Surrogate-model predictions

Crystal & Symmetry & System & Theory & Remark & Result \\
\hline
HfO2 & Pca21 & S in place of one O atom beside P in place of one Hf atom & estimated HSE06 & shallow levels aren't counted & energy of the +5/+3 transition below the conduction band bottom 4.6 eV \\
monoclinic ZrO2 & - & Ta on the Zr sublattice and the Be-on-Zr substitution side by side & ML-HSE06 & shallow levels aren't counted & charge transition level (+2/+1) below the conduction band minimum 4.59 eV \\
zinc-blende InP & - & Cr_i defect paired with P on the In sublattice at nearest-neighbour distance & surrogate HSE06 & shallow levels aren't counted & +1/0 thermodynamic level below the CBM 0.38 eV \\
hexagonal La2O3 & P-3m1 & extra Fe atom between lattice sites immediately neighbouring the Zn_La substitutional defect & ML-HSE06 & shallow levels aren't counted & charge transition level (+2/+1) below the conduction band minimum 3.47 eV \\
wurtzite GaN & - & interstitial F with interstitial Cl as its nearest neighbour & ML-estimated HSE06 & shallow levels aren't counted & transition level below conduction band (+1/0) 2.76 eV \\
diamond cubic Si & Fd-3m & interstitial Li next to interstitial vanadium (V, which isn't a vacancy) & surrogate HSE06 & shallow levels aren't counted & transition level below conduction band (+1/0) 0.25 eV \\
quartz-type GeO2 & - & Ti_Ge-Na_i complex & surrogate HSE06 & shallow levels aren't counted & charge transition level (+1/-1) below the conduction band minimum 0.65 eV \\
bixbyite Y2O3 & - & Ni_Y-Li_i pair & ML-estimated HSE06 & shallow levels aren't counted & energy of the -1/-2 transition below the conduction band bottom 0.98 eV \\
wurtzite AlN & - & Ti occupying one Al site and As on the N sublattice on neighbouring sites & estimated HSE06 & shallow levels aren't counted & energy of the +4/+3 transition below the conduction band bottom 5.57 eV \\
β-Ga2O3 & - & Mo on Ga's site next to interstitial H & ML-estimated HSE06 & shallow levels aren't counted & +3/+2 thermodynamic level below the CBM 2.51 eV \\
rhombohedral LaAlO3 & R-3c & S-on-O substitution paired with substitutional C on the O site at nearest-neighbour distance & estimated HSE06 & shallow levels aren't counted & transition level below conduction band (+4/+2) 2.99 eV \\